In place of calculations or measurements, all entries below give a machine-learned model's estimate of what the named method would yield. Some random noise has been added.

Estimated binding energy (positive if they attract) (between neutral defects) for Br on N's site next to Sb on B's site in h-BN (P63/mmc) (ML-predicted HSE06): 3.74 eV.
For a Nb atom occupying a Si lattice site adjacent to a Te atom occupying a C lattice site in 4H-SiC, ML-predicted HSE06 gives the binding energy (neutral pair from neutral constituents, > 0 is attractive) as about 1.42 eV.
Evaluating the work of separation (relaxed separated slabs minus the joined interface, per unit area, with the impurity on its preferred side) for Ir(111) on TaN(001) (rock salt type) with an amount of C equivalent to 1/4 ML between them (remark: not checked against measurements) with ML-predicted r2SCAN gives 3.18 J/m2.
The ML-predicted r2SCAN value of the interface segregation energy (referenced to the dopant inside the semiconductor, negative if the best interface site attracts it) for the Bi-on-Si substitution located at the Si(001)/a-Y2O3 boundary (remark: an idealized interface; a learned potential made the glass) is -0.1 eV.
The ML-predicted HSE06 functional places the binding energy Eb for neutral pair from neutral constituents (positive = bound) for the (B_Si–Cu_Si) defect complex in zinc-blende Si0.5Ge0.5 (ordered alloy) at 0.10 eV.
The pairing energy for neutral defects (energy released on pairing) for Co_i–Ni_Ge in Ge, according to ML-predicted HSE06, is 1.5 eV.
Method: ML-predicted r2SCAN; property: segregation energy (final minus initial energy as the dopant leaves the semiconductor interior for the best interface site); structure: an extra Al atom between lattice sites at the SiGe3(001) face beneath a layer of a-ZrO1.71N0.19 (remark: an idealized interface; a learned potential made the glass); value: -4.7 eV.
Note on B at a site normally held by Si at the junction of Rh2Si and Si(110) (remark: an idealized interface): segregation energy (final minus initial energy as the dopant leaves the semiconductor interior for the best interface site) with ML-predicted r2SCAN is about -0.15 eV.
